Machine-learning estimates, not calculations

Crystal; Theory; Remark; Work of interfacial separation [J/m2]
Pm-3m K3AuO(110) with a R-3c LaAlO3(10-14) overlayer; ML-estimated r²SCAN+rVV10; -; 0.61
P-3m1 TiS2(0001) with an Im-3m Mo(110) overlayer; ML-estimated r²SCAN+rVV10; this method failed a lab check: work of separation; 2.38